Q: What does ML-HSE06 + spin-orbit coupling give for the Al0.8125Ga0.1875As0.25Sb0.75/AlxGa1−xSb (x = 0.125) heterojunction (substrate: GaSb(001)) (remark: this method failed a lab check)?
A: The ΔEc (second layer relative to the first layer) is -0.23 eV.

Q: What does ML-HSE06 + spin-orbit coupling give for the In0.1875Al0.6875Ga0.125As/GaAs1−xPx (x = 0.125) heterojunction (substrate: GaP(001)) (remark: this method failed a lab check)?
A: The ΔEc (second layer relative to the first layer) is 0.39 eV.

Task: estimate the ML-HSE06 + spin-orbit coupling result for Zn0.5625Mg0.4375Te/CdSe0.6875Te0.3125 on Hg0.625Mg0.375Te(001) (remark: this method failed a lab check).
Answer: ΔEc (second layer relative to the first layer) -1.17 eV

Task: estimate the ML-HSE06 + spin-orbit coupling result for Al0.125Ga0.875P/In0.75Ga0.25As on InAs(001) (remark: this method failed a lab check).
Answer: ΔEc (second layer relative to the first layer) -0.36 eV